Estimates for ideal, clean interfaces

1. Cmcm CaTi2O4(001) on Pnma SnS(100): surrogate r2SCAN+rVV10 (remark: this method failed a lab check: work of separation) W_sep 1.03 J m⁻²